Output of a DFT surrogate for real and hypothetical materials:

| crystal | symmetry | system | method | remark | result |
|---|---|---|---|---|---|
| RuNb8Mg3Ca | No. 156 | - | ML-DFT (PBEsol) | - | resistivity ρ at 300 K 62 uOhm cm |
| Mn2Sn3Ge3Pd3O17 | No. 8 | single Sn ↔ Ge site swap, charge: 0 | ML-r2SCAN+rVV10 | - | ΔE for site exchange of a nearby atom pair -0.22 eV |
| a-SiTiOxNy (Si:Ti = 86:14, O:N = 71:29) | - | - | ML-r2SCAN+rVV10 | a learned potential made the glass | density ρ 2.70 g/cc |
| monolayer ZrSe2 on Bi(0001) | - | - | ML-r2SCAN+rVV10 | - | unrelaxed separation energy per unit area 0.33 J m-2 |